Output of a DFT surrogate for real and hypothetical materials (not simulated directly):

Within ML-r2SCAN+rVV10 with HSE06 band edges, Cr replacing In in In2AsP in #115 (optimal growth conditions for forming the defect) (remark: further charges may be stable) is found to have a defect formation energy with EF halfway between the VBM and CBM of 1.6 eV. Within ML-r2SCAN with HSE06 band edges, Mg replacing O in Sr6YRh(BO3)6 in #148 (optimal growth conditions for forming the defect) (remark: further charges may be stable) is found to have a defect formation energy with EF halfway between the VBM and CBM of 5.0 eV. F replacing O in RaLaGaTiO6 in #2 (optimal growth conditions for forming the defect) was studied in ML-r2SCAN with HSE06 band edges (remark: further charges may be stable), where its defect formation energy with EF halfway between the VBM and CBM equals -0.3 eV. Within an ML model of the study of a defect (r2SCAN, against HSE06's band edges), N replacing O in PbPtTeO6 in #163 (remark: further charges may be stable) is found to have a ΔEf of the defect at midgap under optimal growth conditions for its formation of 3.6 eV.